* calcium yttrium oxide Ca3Y4O9 [R32, No. 155]: ML-r²SCAN+rVV10 CBM effective mass 0.67 m0